# Estimates from a network trained on simulations for known or invented materials

When Pd and Ni on each other's sites in NiPd [P4/mmm, tetragonal] (charge: 0) is calculated with ML-r²SCAN, the defect formation energy E_form of a closely spaced antisite pair is 0.12 eV.
When Ga and Zn on each other's sites in zinc gallate [Fd-3m, cubic] (charge: 0) is calculated with ML-r²SCAN, the defect formation energy E_form of a closely spaced antisite pair is 0.63 eV.
We ran ML-r²SCAN on Ag and Si on each other's sites in Ag4SiP8 [I4_1/a, tetragonal] (charge: 0) and found that its defect formation energy E_form of a closely spaced antisite pair is 2.67 eV.
When Mn and Mo on each other's sites in MoCr2MnIn2 [P4mm, tetragonal] (charge: 0) is calculated with ML-r²SCAN, the defect formation energy E_form of a closely spaced antisite pair is -0.21 eV.
When Cr and W on each other's sites in W7Cr [Im-3m] (charge: 0) is calculated with ML-r²SCAN, the defect formation energy E_form of a closely spaced antisite pair is -0.06 eV.
When Be and Hf on each other's sites in YHf7Be8Ge8 [P6/mmm, hexagonal] (charge: 0) is calculated with ML-r²SCAN, the defect formation energy E_form of a closely spaced antisite pair is 4.18 eV.
We ran ML-r²SCAN on Ge and Ni on each other's sites in Eu4Cu3Ni12Ge5 [C2/m, monoclinic] (charge: 0) and found that its defect formation energy E_form of a closely spaced antisite pair is 0.89 eV.
We ran ML-r2SCAN+rVV10 on Ge and Te on each other's sites in GeTe2 [R3m] (charge: 0) and found that its defect formation energy E_form of a closely spaced antisite pair is 0.69 eV.
We ran ML-r²SCAN on B and Co on each other's sites in FeCo2B3 [Pnma] (charge: 0) and found that its defect formation energy E_form of a closely spaced antisite pair is 3.27 eV.
We ran ML-r²SCAN on Co and Ge on each other's sites in BaCo2Ge2 [I4/mmm, tetragonal] (charge: 0) and found that its defect formation energy E_form of a closely spaced antisite pair is 2.57 eV.
We ran ML-r2SCAN+rVV10 on Nb and As on each other's sites in NbAsF10 [P-1] (charge: 0) and found that its defect formation energy E_form of a closely spaced antisite pair is 0.57 eV.
We ran ML-r²SCAN on Bi and Y on each other's sites in Y3BiO3 [C2/m] (charge: 0) and found that its defect formation energy E_form of a closely spaced antisite pair is 6.11 eV.